Estimates, from a fitted model

For each compound: ML-estimated volume per atom [Å³]; ML-estimated Debye characteristic temperature [K]; ML-estimated rigidity modulus [GPa]; ML-estimated enthalpy of formation ΔH_f [eV/atom]; ML-estimated Young's modulus [gigapascals]
CaNi1.576Co0.394As2 is 16.5 296 41 -0.68 100
YSbSr2O6 is 14.0 484 75 -3.03 190
Ba3Pd2Se6N4O27 is 15.6 223 12 -1.12 32
TiB1.96Ge0.04 is 8.7 1180 250 -1.07 559
Pb2.8Al0.2O4 is 17.6 203 22 -1.23 56
RbEr(WO4)2 (space group C2/c) is 13.3 305 40 -2.70 100
MgZn3O6 is 11.1 476 49 -1.64 130
C3.9N0.1H10 is 7.9 315 4.9 -0.11 12
Dy2Zn3S6 (space group P3m1) is 22 292 31 -1.58 80
ErBIr3 is 14.5 298 110 -0.68 270
EuHfGe2B13 is 10.2 617 130 -0.39 290
F2KLi is 13.7 431 23 -3.07 59
Rb2PdBr4 is 37 131 6.4 -1.41 16
TbNiS2O8 is 11.8 466 45 -2.12 110
GeV1.2Cr2.8Se8 is 21 255 29 -0.69 72
K9CrS6O24 is 15.5 329 17 -2.01 40